Surrogate-model predictions (not calculations).

Calculations on magnesium mercury oxide (Mg3HgO4) [#65] with ML-r2SCAN yield an electron effective mass m* of 0.3 m_0.
Calculations on Nb3Ta2Sr10P5O35 [#44] with ML-r2SCAN yield an electron effective mass m* of 3 m_0.
With ML-HSE06 with spin-orbit coupling where it matters, over all directions, we obtain for Ta2AsO6F [#74] an electron effective mass m* of 0.7 m_0.
With ML-r2SCAN, we obtain for cadmium selenide (CdSe) [#59] an electron effective mass m* of 0.13 m_0.